Calculated results with some random noise added

HfZrO4 (Pc), one N atom in place of a host O atom and the Sr_Hf substitutional defect side by side, an ordered alloy
functional: approximate HSE06
binding energy of the complex formed via N_O(+4) + Sr_Hf(-2) → N_O–Sr_Hf(+2): 2.09 eV

baddeleyite (ZrO2), C at a site normally held by O and the O vacancy on neighbouring sites
functional: approximate HSE06
-1/-2 charge-state transition energy above the VBM: 4.94 eV